Estimates, from a fitted model

For each compound: ML-estimated C_12 [GPa]; ML-estimated bulk modulus [GPa]; ML-estimated formation enthalpy [eV per atom]; ML-estimated melting point T_m [K]; ML-estimated modulus of rigidity [GPa]
Sc₃Al = 47.3 68 -0.38 1600 38
Co₂SiSe₄ = 38.4 65 -0.46 1200 34
Au0.96Ge0.04 = 148 160 0.03 1200 24
Zn₀.₇₄Fe₀.₁₈Mg₀.₀₈Al₀.₆Ga₁.₄O₄ = 151 198 -2.43 1900 80
Sr2EuTe3 = 10.0 36.3 -1.98 1800 22
cubic Pd₂Mn₁.₆₂In₀.₃₈ (No. 225) = 107 118 -0.46 1500 44
Fe0.53Au0.47 = 105 148 0.07 1400 50
As4Sr = 22.3 32.0 -0.54 1000 18
Cd₃Co₂Se₃S₁₂ = 19.7 35.8 -0.37 860 20
Rb₀.₀₁Ag₀.₉₉Br = 32.3 38.5 -0.53 690 9
BiRh4 = 165 188 0.00 1600 64
V5C2O = 138 245 -0.94 2400 130
BaClN = 24.2 37.2 -1.77 1000 16
cubic MoC (molybdenum monocarbide) (No. 225) = 175 341 -0.15 3000 200
Im-3m Mo3Sb5.3Te1.7 = 73 110 -0.16 1500 63
TeH₆ = 4.34 5.4 0.27 190 3.9